Estimated by a model fitted to DFT

compound	theory	work of separation [J/m²]
orthorhombic Pd3Te2 (110)/hexagonal Ni3N (11-21) interface	ML-r²SCAN+rVV10	2.4
InSe (0001) [P6_3/mmc]/trigonal Ac2O3 (0001) interface	ML-r²SCAN+rVV10	0.8